| formula | space group | system | functional | direction-averaged phonon thermal conductivity of the isotopically pure crystal at 300 K from the Boltzmann transport equation with r2SCAN [W/(m K)] |
|---|---|---|---|---|
| Sn3SbP3 | Pnma | temperature: 300 | ML-DFT (r2SCAN) | 5.9 |
| GaZnNaTe3 | P6_3mc | temperature: 300 | ML-DFT (r2SCAN) | 1.54 |